compound; functional; remark; density [g/cm³]
amorphous Co53B31Ta16; ML-r2SCAN; a learned potential made the glass; 10.48
a-GaTeS (atomic ratio Ga:Te:S = 24:49:27); ML-r2SCAN+rVV10; a learned potential made the glass; 4.80
amorphous Si57B24Al13Sc6 oxide; ML-r2SCAN+rVV10; a learned potential made the glass; 2.26
amorphous B55Si26La19 oxide; ML-r2SCAN+rVV10; a learned potential made the glass; 3.20
a-Ti–Hf–Zr–O (13 at.% Ti, 12.3 at.% Hf, 8 at.% Zr and 66.7 at.% O); ML-r2SCAN+rVV10; a learned potential made the glass; 6.47
amorphous Sb43S38Se19; ML-r2SCAN+rVV10; a learned potential made the glass; 4.57
amorphous In61Mg20Si19 oxide; ML-r2SCAN+rVV10; a learned potential made the glass; 5.46
amorphous Pt40Cu21Mo23Ca16; ML-r2SCAN; a learned potential made the glass; 11.29
a-Zr–Hf–La–O–N (15.2 at.% Zr, 14.8 at.% Hf, 13.5 at.% La, 9.6 at.% O and 47 at.% N); ML-r2SCAN+rVV10; a learned potential made the glass; 7.21
a-W–La–O–N (25.1 at.% W, 3.1 at.% La, 55.3 at.% O and 16.5 at.% N); ML-r2SCAN+rVV10; a learned potential made the glass; 6.68
WCu metallic glass (atomic ratio W:Cu = 52:48); ML-r2SCAN; a learned potential made the glass; 14.92
amorphous Y55Hf45 oxide; ML-r2SCAN+rVV10; a learned potential made the glass; 7.14
amorphous Ge34As26Zn14Se26; ML-r2SCAN+rVV10; a learned potential made the glass; 4.97
a-Al–Hf–Si–Ta–O (14.9 at.% Al, 10.6 at.% Hf, 7.8 at.% Si, 2.1 at.% Ta and 64.5 at.% O); ML-r2SCAN+rVV10; a learned potential made the glass; 5.39
a-Ta–B–Sr–Ti–O (20.6 at.% Ta, 7.1 at.% B, 3.2 at.% Sr, 1.3 at.% Ti and 67.8 at.% O); ML-r2SCAN+rVV10; a learned potential made the glass; 6.31
a-Hf–Al–Si–O–N (20.2 at.% Hf, 16.2 at.% Al, 7.4 at.% Si, 9.6 at.% O and 46.6 at.% N); ML-r2SCAN+rVV10; a learned potential made the glass; 6.91
amorphous Ti63Ta37 oxide; ML-r2SCAN+rVV10; a learned potential made the glass; 5.61
a-GeSiTe (atomic ratio Ge:Si:Te = 23:33:44); ML-r2SCAN+rVV10; a learned potential made the glass; 4.56
amorphous Al68Si27Fe5 oxide; ML-r2SCAN+rVV10; a learned potential made the glass; 3.00
amorphous Ag21Sb68Zn11; ML-r2SCAN+rVV10; a learned potential made the glass; 6.90
a-Si–Ge–K–O (30.4 at.% Si, 2.1 at.% Ge, 1.7 at.% K and 65.8 at.% O); ML-r2SCAN+rVV10; a learned potential made the glass; 2.33
a-Si–Sn–Nb–O (15.3 at.% Si, 12 at.% Sn, 5.2 at.% Nb and 67.5 at.% O); ML-r2SCAN+rVV10; a learned potential made the glass; 3.99
a-Zr–Ta–Ti–O (15.5 at.% Zr, 14 at.% Ta, 1.6 at.% Ti and 69 at.% O); ML-r2SCAN+rVV10; a learned potential made the glass; 6.61
amorphous Co69Nb16B15; ML-r2SCAN; a learned potential made the glass; 8.57
a-Al–Hf–Si–Ti–O (19 at.% Al, 10.2 at.% Hf, 5.1 at.% Si, 2.2 at.% Ti and 63.5 at.% O); ML-r2SCAN+rVV10; a learned potential made the glass; 5.14
a-Ta–Y–O (26.7 at.% Ta, 2.6 at.% Y and 70.7 at.% O); ML-r2SCAN+rVV10; a learned potential made the glass; 7.41
a-Hf–Al–O–N (31.6 at.% Hf, 5.6 at.% Al, 45.2 at.% O and 17.6 at.% N); ML-r2SCAN+rVV10; a learned potential made the glass; 9.15
a-La–Al–Hf–O–N (34.4 at.% La, 7 at.% Al, 2.2 at.% Hf, 36.7 at.% O and 19.8 at.% N); ML-r2SCAN+rVV10; a learned potential made the glass; 6.05
CoHfB metallic glass (atomic ratio Co:Hf:B = 64:14:22); ML-r2SCAN; a learned potential made the glass; 9.91
a-Si–Ca–O–N (31.4 at.% Si, 8.9 at.% Ca, 35.8 at.% O and 23.9 at.% N); ML-r2SCAN+rVV10; a learned potential made the glass; 2.76
a-B–Al–Ti–W–O (28.8 at.% B, 3.8 at.% Al, 2.7 at.% Ti, 2.7 at.% W and 62.1 at.% O); ML-r2SCAN+rVV10; a learned potential made the glass; 2.55
amorphous Zr51Bi25Al24 oxide; ML-r2SCAN+rVV10; a learned potential made the glass; 6.00